Surrogate-model predictions for real and hypothetical materials.

Pd2Ta5Ti2N6 (space group R3m) / ML-r²SCAN+rVV10 / states at Fermi level 0.322 per eV per atom
SnSb2Te4 (space group R-3m) / ML-r²SCAN+rVV10 and r²SCAN / mean longitudinal polar phonon 14.9 meV